Machine-learning estimates, not calculations

Crystal, Theory, Remark, Result
Sb(0001)–MoC(101̄1) (tungsten carbide structure) interface, estimated r2SCAN+rVV10, "this method has passed no lab check, and failed one on pairs that react", interface separation energy 1.54 J m-2
WTe₂(001)/CaIn₂P₂(0001), estimated r2SCAN+rVV10, this method failed a lab check: work of separation, work of separation per unit area 0.81 J m-2
Im-3m W(100) on Pm-3m TmIn3(110), estimated r2SCAN+rVV10, -, work of separation per unit area 3.34 J m-2
NiMnSb(111)/BaF₂(111), estimated r2SCAN+rVV10, this method failed a lab check: work of separation, work of separation per unit area 1.32 J m-2